Estimates for ideal, clean interfaces

ML-predicted r2SCAN+rVV10 gives Pt(111) with a Sc3InN(110) overlayer a work of separation (WoS) of 4.1 J m-2.